Crystal	Space group	Theory	Result
Mn2SnV3(PO4)6	P1	ML-r²SCAN+U	bulk modulus 143 GPa
GdFe2Si2	I4/mmm	ML-r²SCAN, from the Fermi surface	mean plasma frequency 3.90 eV